Machine-learning estimates, not calculations

Formula  Case  Functional  Remark  Energy of the +1/0 transition above the valence band top [eV]
monoclinic HfO2  In on Hf's site next to Y on Hf's site  estimated HSE06  shallow levels aren't counted  0.28